Machine-learning estimates, not calculations

When hexagonal YGa2(0001)/hexagonal LaSeF(10-12) is calculated with ML-estimated r²SCAN+rVV10 (remark: this method failed a lab check: work of separation), the work of separation is 1.56 J/m². When P63/mmc Tl(10-10) on I4/m Ga2Te5(100) is calculated with ML-estimated r²SCAN+rVV10 (remark: this method failed a lab check: work of separation), the work of separation is 0.55 J/m². We ran ML-estimated r²SCAN+rVV10 on a La(001) coating on Fe2P-type Pd2Si(10−11) (remark: this method has passed no lab check, and failed one on pairs that react) and found that its work of separation is 3.03 J/m². When tetragonal TaO2(100)/tetragonal PtS(101) is calculated with ML-estimated r²SCAN+rVV10 (remark: this method failed a lab check: work of separation), the work of separation is 0.9 J/m². When Fm-3m Pd(110) on Pm-3m Pd3Sn(110) is calculated with ML-estimated r²SCAN+rVV10, the work of separation is 4.08 J/m². We ran ML-estimated r²SCAN+rVV10 on high-temperature hexagonal BaAl2O4(0001)/A-Nd2O3(0001) and found that its work of separation is 1.72 J/m². We ran ML-estimated r²SCAN+rVV10 on bct In(101)/rhombohedral Zr3O(0001) and found that its work of separation is 2.93 J/m². When Pm-3m FeCo(110) on Fm-3m LaP(100) is calculated with ML-estimated r²SCAN+rVV10 (remark: this method failed a lab check: work of separation), the work of separation is 2.17 J/m².